Surrogate-model predictions

Calculations on Pm-3m TbHg(111) on Pm-3m HfRu(110) with surrogate r2SCAN+rVV10 yield a work of separation of 3.01 J m-2.